Compound & Space group & Theory & Room-temperature resistivity [μΩ·cm] \\
\hline
B4 Ir3 Li2 Rh3 & P6$_{2}$22 & ML-DFT (r2SCAN) & 23.1 \\
B1 Ni6 Sc2 & R$\bar{3}$m & ML-DFT (PBEsol) & 23.8 \\
B1 C2 Lu2 & I4/mmm & ML-DFT (r2SCAN) & 21.7 \\
NbAs (niobium arsenide) & P$\bar{6}$m2 & ML-DFT (r2SCAN) & 25.7 \\
Ca3 Li32 Pt16 Sr1 & P1 & ML-DFT (PBEsol) & 27.9 \\
Lu1 Ni1 Si2 & Cmcm & ML-DFT (r2SCAN) & 17.4 \\
Zr7PtB8N2 & P-6m2 & ML-DFT (r2SCAN) & 44.7 \\
Cd3 Ti2 V3 & C2/m & ML-DFT (r2SCAN) & 74 \\
Ag1 Al1 La2 & P4/mmm & ML-DFT (r2SCAN) & 68 \\
Mn2 P1 Pd8 & Immm & ML-DFT (PBEsol) & 18.4 \\
Pd1 Y3 Zn12 & P$\bar{4}$m2 & ML-PBEsol with spin–orbit coupling & 31.6 \\
Bi1 Dy1 O2 Sc10 Se5 & P3m1 & ML-DFT (r2SCAN) & 108 \\